{"compound": "Ni₅ZnGe₂", "space_group": "Immm", "method": "ML-r2SCAN", "absorption of a small sphere in water (700 to 1350 nm) [μm²/μm³]": 4.49}
{"compound": "MnSiSb", "space_group": "Fmmm", "method": "ML-r2SCAN", "absorption of a small sphere in water (700 to 1350 nm) [μm²/μm³]": 3.68}
{"compound": "Ru₂RhPt", "space_group": "Pmma", "method": "ML-r2SCAN", "absorption of a small sphere in water (700 to 1350 nm) [μm²/μm³]": 1.48}
{"compound": "strontium disilicide (SrSi₂)", "space_group": "P6₃/mmc", "method": "ML-r2SCAN", "absorption of a small sphere in water (700 to 1350 nm) [μm²/μm³]": 7.32}